Machine-learning estimates, not calculations

compound & theory & remark & work of separation [J/m²] \\
\hline
I4/mmm SrGa4(112) on I4/mmm NbPd3(001) & ML-predicted r²SCAN+rVV10 & - & 2.98 \\
R3m GeTe(11$\bar{2}$0)/P6$_{3}$/mmc Na$_{3}$P(10$\bar{1}$0) junction & ML-predicted r²SCAN+rVV10 & - & 0.66 \\
P212121 Ag2GeO3(010) on P3121 AlPO4(10-10) & ML-predicted r²SCAN+rVV10 & - & 0.72 \\
Im$\bar{3}$m Mo(110)/Fm$\bar{3}$m Au(110) junction & ML-predicted r²SCAN+rVV10 & - & 3.36 \\
P4/nmm CuMnAs(100)/P6$_{3}$/mmc Zr(10$\bar{1}$1) junction & ML-predicted r²SCAN+rVV10 & - & 3.25 \\
Pnma CoB(001) on Cmcm CsCuO(110) & ML-predicted r²SCAN+rVV10 & this method failed a lab check: work of separation & 0.72 \\
Pnma Ru$_{4}$Si$_{3}$(001)/P6$_{3}$/mmc CuS(0001) junction & ML-predicted r²SCAN+rVV10 & - & 2.22 \\
P4/nmm ZrS(001)/P6/mmm BaAg$_{5}$(10$\bar{1}$0) junction & ML-predicted r²SCAN+rVV10 & - & 0.9 \\
Pm$\bar{3}$m Cu$_{3}$Au(110)/Im$\bar{3}$m Li(100) junction & ML-predicted r²SCAN+rVV10 & - & 2.5 \\
Na(110)/MoSi$_{2}$(001) interface & ML-predicted r²SCAN+rVV10 & this method has passed no lab check, and failed one on pairs that react & 1.45 \\
Fd-3m HfMo2(100) on Fm-3m PtSn2(111) & ML-predicted r²SCAN+rVV10 & - & 3.11 \\
P4$_{2}$/mnm MoO$_{2}$(100)/Fd$\bar{3}$m NdPt$_{2}$(110) junction & ML-predicted r²SCAN+rVV10 & - & 2.09 \\
Pbcn Mo2C(101) on P-3m1 BaMg2As2(0001) & ML-predicted r²SCAN+rVV10 & this method failed a lab check: work of separation & 1.92 \\
F$\bar{4}$3m AlSb(111)B/P$\bar{3}$m1 BaMg$_{2}$As$_{2}$(0001) junction & ML-predicted r²SCAN+rVV10 & - & 1.05 \\
Cmcm YGe3(010) on P6422 TaSi2(10-10) & ML-predicted r²SCAN+rVV10 & - & 2.85 \\
Fm-3m Al(110) on C2/m BaBiO3(010) & ML-predicted r²SCAN+rVV10 & this method failed a lab check: work of separation & 2.83 \\
P63/mmc LaSeF(0001) on R-3 BaSnF6(11-20) & ML-predicted r²SCAN+rVV10 & - & 0.69 \\
Pnma BaCl$_{2}$(001)/Fm$\bar{3}$m K$_{2}$Pt(111) junction & ML-predicted r²SCAN+rVV10 & - & 0.47 \\
Li(110)/PtCoO$_{2}$(01$\bar{1}$2) interface & ML-predicted r²SCAN+rVV10 & this method has passed no lab check, and failed one on pairs that react & 2.65 \\
I4$_{1}$md NbP(001)/Fm$\bar{3}$m PtIn$_{2}$(110) junction & ML-predicted r²SCAN+rVV10 & - & 3.2 \\
R$\bar{3}$m KNdTe$_{2}$(10$\bar{1}$4)/P31c Si$_{3}$N$_{4}$(10$\bar{1}$0) junction & ML-predicted r²SCAN+rVV10 & - & 1.35 \\
Cmcm Pd$_{3}$S(110)/F$\bar{4}$3m TiPtSn(110) junction & ML-predicted r²SCAN+rVV10 & this method failed a lab check: work of separation & 3.07 \\
Fm$\bar{3}$m Pd(100)/Fm$\bar{3}$m K$_{2}$SnCl$_{6}$(100) junction & ML-predicted r²SCAN+rVV10 & this method failed a lab check: work of separation & 0.45 \\
P6$_{3}$/mcm Mn$_{5}$Ge$_{3}$(10$\bar{1}$0)/C2/c Cu$_{6}$Sn$_{5}$(100) junction & ML-predicted r²SCAN+rVV10 & - & 1.94 \\